ML estimates for materials that may not exist (not calculations):

YBiHf2O7 (space group Cc, No. 9) by ML-r2SCAN → hole density of states mass 5.8 m_e
Cs2SrF6 (space group Fm-3m, No. 225) by ML-r2SCAN+U → hole density of states mass 17.0 m_e
K2Mo4O13 (space group P21/c, No. 14) by ML-r2SCAN → hole density of states mass 9.7 m_e
SrLuCo4O7 (space group Cc) by ML-r2SCAN+U → hole density of states mass 6.0 m_e
BaSe (space group P4/mnc, No. 128) by ML-HSE06 + SOC → hole density of states mass 1.06 m_e
Fr3PbF6 (space group C2/c, No. 15) by ML-r2SCAN → hole density of states mass 6.4 m_e
Li6Ca2SnS6 (space group R-3, No. 148) by ML-r2SCAN+rVV10 → hole density of states mass 5.1 m_e
In2LiCaF6 (space group C2/m, No. 12) by ML-r2SCAN+U → hole density of states mass 5.8 m_e
ordered Sr0.75Ca0.25ClBr (space group P4mm, No. 99) by ML-r2SCAN+rVV10 → hole density of states mass 4.1 m_e
Ge2SbMoSe2S3 (space group P-1, No. 2) by ML-r2SCAN+rVV10 → hole density of states mass 2.14 m_e
LaRhO3 (space group Cmcm, No. 63) by ML-r2SCAN → hole density of states mass 4.4 m_e
K2NaCu3F9 (space group P-1) by ML-r2SCAN → hole density of states mass 12.1 m_e
YF3 (space group P-3c1, No. 165) by ML-r2SCAN → hole density of states mass 6.2 m_e
C14H10Sn2S2 (space group P-1, No. 2) by ML-r2SCAN+rVV10 → hole density of states mass 4.7 m_e
Sc2Te2S (space group I41md, No. 109) by ML-r2SCAN+rVV10 → hole density of states mass 0.52 m_e
K8Na3Zn2Cr3H24 (space group P-3m1) by ML-r2SCAN → hole density of states mass 29.0 m_e
ScHfMoO6 (space group Pnma, No. 62) by ML-r2SCAN+U → hole density of states mass 7.8 m_e
InSiNbO6 (space group P-31c) by ML-r2SCAN → hole density of states mass 9.3 m_e
C14H16N6O4 (space group P21, No. 4) by ML-r2SCAN+rVV10 → hole density of states mass 10.0 m_e
C12H12Cl2O5S (space group P-1) by ML-r2SCAN+rVV10 → hole density of states mass 9.4 m_e
Cs3TeO4F (space group P-43m, No. 215) by ML-r2SCAN → hole density of states mass 20.9 m_e
CuCoF5 (space group C2/c) by ML-r2SCAN+U → hole density of states mass 9.8 m_e
NH4Sc11O16(OH)2 (space group C2/c, No. 15) by ML-r2SCAN+rVV10 → hole density of states mass 9.2 m_e
KSrVS4 (space group P21/m, No. 11) by ML-r2SCAN+rVV10 → hole density of states mass 2.63 m_e
ScIrO3 (space group P21/c, No. 14) by ML-r2SCAN → hole density of states mass 4.2 m_e
CdB2S4 (space group Cccm, No. 66) by ML-r2SCAN → hole density of states mass 1.66 m_e
Fr2KLuCl6 (space group Fm-3m, No. 225) by ML-r2SCAN+rVV10 → hole density of states mass 12.5 m_e
ordered K0.5Li0.5GaBr4 (space group R-3, No. 148) by ML-r2SCAN+rVV10 → hole density of states mass 10.6 m_e
CaIBr (space group Ima2, No. 46) by ML-r2SCAN+rVV10 → hole density of states mass 2.44 m_e
K2BeTe2 (space group Ibam, No. 72) by ML-r2SCAN+rVV10 → hole density of states mass 2.28 m_e
K2PdF5 (space group P4/mmm, No. 123) by ML-r2SCAN+rVV10 → hole density of states mass 4.6 m_e
Rb2LiMgPb3Br11 (space group P3m1, No. 156) by ML-r2SCAN+rVV10 → hole density of states mass 5.9 m_e